Formula  Space group  Case  Method  Remark  Ionization potential [eV]
(1 1 0) Al2SiS surface  I-42d, #122  -  ML-r²SCAN  -  5.3
BaCa3(PO4)2(SO4)  P-3  (0001) surface  ML-r2SCAN+rVV10  -  6.4
(1 1 0) Sn3CoF3 surface  Pm-3m, #221  -  ML-r2SCAN+rVV10  -  4.6
Ac2LuF9  Cmcm  (010) surface  ML-r2SCAN+rVV10  -  8.9
(0 0 1) BiAg5Se4 surface  Immm, #71  -  ML-r2SCAN+rVV10  -  4.9
(1 0 1) Cs2SiTe4 surface  Pnma, #62  -  ML-r²SCAN  -  4.1
(0 1 1) V2CdBaO7 surface  Pnma, #62  -  ML-r²SCAN  -  6.9
(10-10) CoRb6As16S21 surface  P63mc, #186  -  ML-r²SCAN  -  4.6
(0 0 1) SnGe2O6 surface  C2/c, #15  -  ML-r²SCAN  -  7.9
(0001) CrSmTeO6 surface  P-31c, #163  -  ML-r2SCAN+U  4f levels left out  4.3
AgNbO2F2  Pbcm  (001) surface  ML-r²SCAN  -  7.0
(0 1 0) LiHSeO4 surface  Pc, #7  -  ML-r2SCAN+D4  -  8.1
(11-20) Cr2Mn2LiF12 surface  R3m, #160  -  ML-r²SCAN  -  6.8
(1 1 1) Na2S surface  Fm-3m, #225  -  ML-r2SCAN+rVV10  -  4.2
(1 1 0) PbSr2S3 surface  Immm, #71  -  ML-r2SCAN+rVV10  -  4.6
(1 0 0) Mg2Ag6K2Na2P4S13 surface  I222, #23  -  ML-r²SCAN  -  5.3
(1 0 0) ThK2Te3 surface  Pnma, #62  -  ML-r2SCAN+rVV10  -  4.1
KBa2GaTe4  Pc  (010) surface  ML-r2SCAN+rVV10  -  4.5
InAl4N5  Cmc21  (110) surface  ML-r²SCAN  -  5.7
(10-11) Bi3CuK4TeS6 surface  P63/mmc, #194  -  ML-r²SCAN  -  3.9
(1 1 1) PuNpRb2Te4 surface  P2/m, #10  -  ML-r2SCAN+rVV10  -  3.9
(0 4 1) PuCuSrS3 surface  Cmcm, #63  -  ML-r²SCAN  -  4.3
(21-30) BiMg2SbTe2 surface  P63mc, #186  -  ML-r2SCAN+rVV10  -  5.0
Ca2Ge  Pnma  (001) surface  ML-r²SCAN  -  2.7
(1 0 0) Ca4Si3Ge3O16 surface  P-4m2, #115  -  ML-r²SCAN  -  6.8
Ba4(CuO4)Te  P213  (100) surface  ML-r²SCAN  -  2.7
Tl2Be2ZrTe4  C2/m  (010) surface  ML-r²SCAN  -  4.3
(1 0 0) W3ZrCs2O12 surface  P4332, #212  -  ML-r²SCAN  -  6.6
Sr3SnOSe4  Immm  (112) surface  ML-r²SCAN  -  4.9
(0 0 1) AcSb3O6 surface  P21/m, #11  -  ML-r2SCAN+rVV10  -  5.5
(0 2 -1) SrAlO4B surface  P-1, #2  -  ML-r²SCAN  -  6.1
(0 1 0) Sr3Si2B6O16 surface  P-1, #2  -  ML-r²SCAN  -  6.0